Estimates for ideal, clean interfaces

Crystal & Theory & Remark & Work of separation W$_{sep}$ [J m-2] \\
\hline
Nb$_{3}$Pt(111) on a barium hexafluorogermanate (11-20) substrate & ML-predicted r²SCAN+rVV10 & this method failed a lab check: work of separation & 0.94 \\
PtCoO$_{2}$(0001) on an AlInP$_{2}$(001) [zincblende (100)] substrate & ML-predicted r²SCAN+rVV10 & this method failed a lab check: work of separation & 3.51 \\